Machine-learning estimates, not calculations

hexagonal Zr(0001)/rhombohedral RbLuO2(0001) interface; estimated r2SCAN+rVV10 (remark: this method failed a lab check: work of separation); W_sep 0.47 J/m2